Learned estimates of DFT results for materials that may not exist (not simulated directly)

Compound  Space group  System  Method  Surface energy [J/m²]
NiPdF6  R-3  (11-20) surface  ML-r2SCAN  0.64
YIr2Si  Cmcm  (1 0 0) surface plane  ML-r2SCAN  2.11